Machine-learning estimates, not calculations

ML-predicted r²SCAN+rVV10 gives the rhombohedral PdCoO2(01-15)/orthorhombic NiSi(001) interface a work of separation W_sep of 3.43 J m⁻². ML-predicted r²SCAN+rVV10 predicts that Pm-3m TbHg(110) on Fm-3m LaMg3(111) has a work of separation W_sep of 1.89 J m⁻². ML-predicted r²SCAN+rVV10 gives the cubic RuAl(111)/rhombohedral PdCoO2(01-15) interface a work of separation W_sep of 3.7 J m⁻². ML-predicted r²SCAN+rVV10 predicts that Pm-3m CoGa(111) on C2/c Ta2O5(110) (remark: this method failed a lab check: work of separation) has a work of separation W_sep of 1.72 J m⁻².